Formula & Method & Unrelaxed work of separation [J/m²] \\
\hline
In(101)/1L-PbI2 contact & ML-r2SCAN+rVV10 & 0.26 \\